According to ML-r2SCAN, CoSr<sub>2</sub>SbO<sub>6</sub> (P2<sub>1</sub>/m) has a Curie Weiss temperature of -492 K.